Neural-network predictions for known or invented materials.

Compound	Method	Remark	Work of separation [J/m²]
CoAl(110) on Sc-ended ScB2(11−21) (aluminium diboride structure)	ML-r2SCAN+rVV10	this method failed a lab check	2.50
Pt2Si(101)/Ag(001) interface	ML-r2SCAN+rVV10	this method failed a lab check	2.27
BiOCl(001)/Na(110) interface	ML-r2SCAN+rVV10	this method failed a lab check	0.46
Al-terminated LiAlO2(101)/TiN(001) interface	ML-r2SCAN+rVV10	this method failed a lab check	1.81